# Neural-network predictions for real and hypothetical materials

We ran ML-r2SCAN+rVV10 on 1L PtSe2 contacted by Ru(10-10) and found that its unrelaxed work of separation W_sep is 2.6 J m-2.
When 1L TiS3 contacted by TaSe2 is calculated with ML-r2SCAN+rVV10, the unrelaxed work of separation W_sep is 0.3 J m-2.